Estimated by a model fitted to DFT

wurtzite AlN, Cl–Mg complex (Cl_i–Mg_Al)
functional: ML-estimated HSE06
pairing energy (positive = bound) for Mg_Al^0 + Cl_i^+ -> (Mg_Al-Cl_i)^+: 0.78 eV